# Output of a DFT surrogate for known or invented materials

| Formula | Theory | Remark | Estimated Tauc gap [eV] |
|---|---|---|---|
| amorphous ZnO-ZrO₂-BaO (33 mol% ZrO₂ and 22 mol% BaO, balance ZnO) | ML-r²SCAN with HSE06's shift | a learned potential made the glass; this method failed a lab check | 4.26 |
| amorphous Ag₅₁Ge₃₃S₁₆ | ML-r²SCAN with HSE06's shift | a learned potential made the glass; this method failed a lab check | 0.80 |
| amorphous Y₀.₆₇B₀.₃₃O₁.₅ | ML-r²SCAN with HSE06's shift | a learned potential made the glass; this method failed a lab check | 5.85 |
| amorphous P51Si49 oxynitride with 13% N | ML-r²SCAN with HSE06's shift | a learned potential made the glass; this method failed a lab check | 6.43 |
| amorphous Si₀.₇₂La₀.₁₈Ca₀.₁OxNy (N/(N+O) = 0.22) | ML-r²SCAN with HSE06's shift | a learned potential made the glass; this method failed a lab check | 5.31 |
| amorphous In57B28Mg15 oxynitride with 46% N | ML-r²SCAN with HSE06's shift | a learned potential made the glass; this method failed a lab check | 2.28 |
| amorphous Ga50Y28Si13Hf9 oxynitride with 19% N | ML-r²SCAN with HSE06's shift | a learned potential made the glass; this method failed a lab check | 3.96 |
| amorphous Al₀.₇₇B₀.₁₂Ca₀.₀₆Ta₀.₀₅O₁.₅₂ | ML-r²SCAN with HSE06's shift | a learned potential made the glass; this method failed a lab check | 5.60 |
| amorphous Ge₀.₇₇Nb₀.₂₃O₂.₁₁₅ | ML-r²SCAN with HSE06's shift | a learned potential made the glass; this method failed a lab check | 4.86 |
| amorphous B₀.₇₇Ge₀.₂₃O₁.₆₁₅ | ML-r²SCAN with HSE06's shift | a learned potential made the glass; this method failed a lab check | 6.38 |
| amorphous B₀.₅₆Al₀.₄₄O₁.₅ | ML-r²SCAN with HSE06's shift | a learned potential made the glass; this method failed a lab check | 6.88 |
| amorphous SiO₂-K₂O-Al₂O₃-MgO (27.5 mol% MgO, 16.3 mol% K₂O and 14.4 mol% Al₂O₃, balance SiO₂) | ML-r²SCAN with HSE06's shift | a learned potential made the glass; this method failed a lab check | 5.48 |
| amorphous Te₀.₆Al₀.₂₉Ta₀.₁₁OxNy (N/(N+O) = 0.15) | ML-r²SCAN with HSE06's shift | a learned potential made the glass; this method failed a lab check | 3.48 |
| amorphous Si68Y24B8 oxynitride with 43% N | ML-r²SCAN with HSE06's shift | a learned potential made the glass; this method failed a lab check | 4.78 |
| amorphous Hf₀.₉Zr₀.₁OxNy (N/(N+O) = 0.06) | ML-r²SCAN with HSE06's shift | a learned potential made the glass; this method failed a lab check | 4.52 |
| amorphous Hf81Sc15Si4 oxynitride with 16% N | ML-r²SCAN with HSE06's shift | a learned potential made the glass; this method failed a lab check | 4.12 |
| amorphous Sc₂O₃-Nb₂O₅ (25 mol% Nb₂O₅, balance Sc₂O₃) | ML-r²SCAN with HSE06's shift | a learned potential made the glass; this method failed a lab check | 4.56 |
| amorphous Se₇₇Te₂₃ | ML-r²SCAN with HSE06's shift | a learned potential made the glass; this method failed a lab check | 1.03 |
| amorphous B₀.₅₃Al₀.₄₇O₁.₅ | ML-r²SCAN with HSE06's shift | a learned potential made the glass; this method failed a lab check | 6.80 |
| amorphous TiO₂-HfO₂-Al₂O₃ (39.8 mol% HfO₂ and 17 mol% Al₂O₃, balance TiO₂) | ML-r²SCAN with HSE06's shift | a learned potential made the glass; this method failed a lab check | 4.26 |
| amorphous As₂₃S₄₈Se₂₉ | ML-r²SCAN with HSE06's shift | a learned potential made the glass; this method failed a lab check | 1.86 |
| amorphous Ti₀.₅₁Al₀.₃La₀.₁₉OxNy (N/(N+O) = 0.29) | ML-r²SCAN with HSE06's shift | a learned potential made the glass; this method failed a lab check | 3.51 |
| amorphous B50Sc41Si9 oxide | ML-r²SCAN with HSE06's shift | a learned potential made the glass; this method failed a lab check | 6.06 |
| amorphous Hf₀.₇₈Si₀.₁₁Zr₀.₀₆Al₀.₀₅O₁.₉₇₅ | ML-r²SCAN with HSE06's shift | a learned potential made the glass; this method failed a lab check | 5.53 |
| amorphous GeO₂-Lu₂O₃-SiO₂-HfO₂ (23.4 mol% SiO₂, 18.7 mol% HfO₂ and 17 mol% Lu₂O₃, balance GeO₂) | ML-r²SCAN with HSE06's shift | a learned potential made the glass; this method failed a lab check | 5.16 |
| amorphous In63Zn20W17 oxide | ML-r²SCAN with HSE06's shift | a learned potential made the glass; this method failed a lab check | 3.08 |
| amorphous CaO-Y₂O₃-B₂O₃-Al₂O₃ (18.2 mol% Y₂O₃, 7.8 mol% B₂O₃ and 3.9 mol% Al₂O₃, balance CaO) | ML-r²SCAN with HSE06's shift | a learned potential made the glass; this method failed a lab check | 5.08 |
| amorphous TiO₂-Y₂O₃ (25.8 mol% Y₂O₃, balance TiO₂) | ML-r²SCAN with HSE06's shift | a learned potential made the glass; this method failed a lab check | 4.30 |
| amorphous SiO₂-K₂O-P₂O₅ (14.9 mol% K₂O and 14.9 mol% P₂O₅, balance SiO₂) | ML-r²SCAN with HSE06's shift | a learned potential made the glass; this method failed a lab check | 6.92 |
| amorphous Si80Zr12P8 oxynitride with 49% N | ML-r²SCAN with HSE06's shift | a learned potential made the glass; this method failed a lab check | 3.84 |
| amorphous Hf35In34La31 oxide | ML-r²SCAN with HSE06's shift | a learned potential made the glass; this method failed a lab check | 4.15 |
| amorphous W₀.₆₃In₀.₃₇O₂.₄₄₅ | ML-r²SCAN with HSE06's shift | a learned potential made the glass; this method failed a lab check | 4.09 |